| Compound | Functional | Grain boundary segregation free energy [eV] |
|---|---|---|
| H solute in Al at 700 K | ML-r2SCAN meta-GGA | -0.2 |